Estimates for ideal, clean interfaces

Crystal & Functional & Remark & Work of separation [J/m²] \\
\hline
orthorhombic CrB(010)/rhombohedral As(0001) stack & ML-r2SCAN+rVV10 & - & 2.47 \\
hexagonal Ta5N6(0001)/orthorhombic Ni3B(010) stack & ML-r2SCAN+rVV10 & - & 4.49 \\
Fm-3m SrS(100) on C2/m Al2O3(100) & ML-r2SCAN+rVV10 & - & 0.45 \\
Ir(111) on top of NiGe(111) & ML-r2SCAN+rVV10 & this method has passed no lab check, and failed one on pairs that react & 3.72 \\
tetragonal TiAl3(001)/NaTl-type LiGa(111) stack & ML-r2SCAN+rVV10 & - & 1.65 \\
hexagonal VB2(10-12)/trigonal BaZnO2(01-12) stack & ML-r2SCAN+rVV10 & this method failed a lab check: work of separation & 2.17 \\
hexagonal Ti5Si3(0001)/tetragonal FePt(100) stack & ML-r2SCAN+rVV10 & - & 4.52 \\
fcc Pt(100)/Chevrel-phase Mo3Te4(10-11) stack & ML-r2SCAN+rVV10 & - & 2.06 \\
I4/mmm Gd2BiO2(001) on P-1 CaGe2O5(010) & ML-r2SCAN+rVV10 & this method failed a lab check: work of separation & 2.22 \\
Be(0001) on Sr-ended SrSnO3(010) (orthorhombic perovskite structure) & ML-r2SCAN+rVV10 & this method failed a lab check: a work of adhesion's change between two substrates & 0.99 \\
hcp Er(0001)/orthorhombic InGaN2(010) [wurtzite (10-10)] stack & ML-r2SCAN+rVV10 & this method failed a lab check: work of separation & 3.39 \\
cubic CsCl(100)/cubic AlAs(110) stack & ML-r2SCAN+rVV10 & - & 0.71 \\
P4/nbm BaAl2Te4(100) on P4/nmm BaHCl(101) & ML-r2SCAN+rVV10 & - & 0.32 \\
C15 YRh2(110)/orthorhombic AlGaN2(100) [wurtzite (11-20)] stack & ML-r2SCAN+rVV10 & this method failed a lab check: work of separation & 2.41 \\
I4/mmm WSi2(110) on Fm-3m Ag(111) & ML-r2SCAN+rVV10 & - & 2.34 \\
B2 TbMg(100)/tetragonal V8N(100) stack & ML-r2SCAN+rVV10 & - & 3.31 \\